Values estimated by a neural network

| Formula | Theory | Remark | Electron Schottky barrier [eV] |
|---|---|---|---|
| tetragonal NbAs(101)/tetragonal CsN3(100) interface | ML-r2SCAN+rVV10 with HSE06 band edges | this method failed a lab check | 2.0 |
| Pm-3m NiAl(110) on Fm-3m BaTe(100) | ML-r2SCAN+rVV10 with HSE06 band edges | this method failed a lab check | 0.6 |
| cubic Nb3Ge(110)/TiO2(100) [P42/mnm] interface | ML-r2SCAN+rVV10 with HSE06 band edges | this method failed a lab check | 0.4 |
| hexagonal Pd2Si(10-10)/rhombohedral In6WO12(0001) interface | ML-r2SCAN+rVV10 with HSE06 band edges | this method failed a lab check | 0.1 |
| I4/mmm Pt2Si(112) on F-43m GaP(110) | ML-r2SCAN+rVV10 with HSE06 band edges | this method failed a lab check | 1.2 |
| bcc Ta(110)/cubic KTaO3(110) interface, coincidence cell 2 | ML-r2SCAN+rVV10 with HSE06 band edges | this method failed a lab check | -0.2 |
| hexagonal Ti(0001)/rhombohedral ZnSnF6(01-12) interface, coincidence cell 2 | ML-r2SCAN+rVV10 with HSE06 band edges | this method failed a lab check | 0.3 |
| orthorhombic Pd3Te2(010)/monoclinic AlNbO4(001) interface | ML-r2SCAN+rVV10 with HSE06 band edges | this method failed a lab check | 1.1 |
| hexagonal Zr(0001)/orthorhombic CaSc2O4(100) interface | ML-r2SCAN+rVV10 with HSE06 band edges | this method failed a lab check | 1.2 |
| fcc Al(110)/monoclinic In6S7(100) interface | ML-r2SCAN+rVV10 with HSE06 band edges | this method failed a lab check | 0.2 |
| Pa-3 PdSb2(110) on F-43m ZnSe(110) | ML-r2SCAN+rVV10 with HSE06 band edges | this method failed a lab check | 1.1 |
| C15 HfMo2(100)/rock-salt CdO(100) interface | ML-r2SCAN+rVV10 with HSE06 band edges | this method failed a lab check | -1.0 |
| hexagonal HfB2(0001)/rhombohedral InSe(0001) interface | ML-r2SCAN+rVV10 with HSE06 band edges | this method failed a lab check | 0.6 |
| fcc Cu(100)/cubic RbI(100) interface | ML-r2SCAN+rVV10 with HSE06 band edges | this method failed a lab check | 1.5 |
| P21/c MoO2(10-1) on I4/mmm Ca4P2O(001), fit 2 | ML-r2SCAN+rVV10 with HSE06 band edges | this method failed a lab check | 1.6 |
| P63/mcm Sc5Si3(10-10) on I-42d AgInTe2(001) | ML-r2SCAN+rVV10 with HSE06 band edges | this method failed a lab check | 0.2 |